Estimates for ideal, clean interfaces

## rhombohedral AlF3(10-14) deposited on monoclinic MgWO4(010)
surrogate r²SCAN+rVV10 results
work of separation: 0.98 J/m²

## cubic TiC(100) deposited on body-centered cubic Ta(100)
surrogate r²SCAN+rVV10 results
work of separation: 3.95 J/m²

## orthorhombic PtGe(101) deposited on body-centered cubic Na(110)
surrogate r²SCAN+rVV10 results
work of separation: 1.62 J/m²

## Hf(0001) on a CaMoO4(001) substrate
surrogate r²SCAN+rVV10 results
remark: this method failed a lab check: a work of adhesion's change between two substrates
work of separation: 2.91 J/m²

## hexagonal Zr(0001) deposited on L12 ScRh3(110)
surrogate r²SCAN+rVV10 results
work of separation: 5.19 J/m²

## body-centered cubic W(111) deposited on full-Heusler Co2FeSi(111)
surrogate r²SCAN+rVV10 results
work of separation: 6.4 J/m²

## Pnma Co2Si(101) on Im-3m Nb(110)
surrogate r²SCAN+rVV10 results
work of separation: 5.23 J/m²

## FeB-type ZrGe(001) deposited on cubic Na2S(111)
surrogate r²SCAN+rVV10 results
remark: this method failed a lab check: work of separation
work of separation: 0.7 J/m²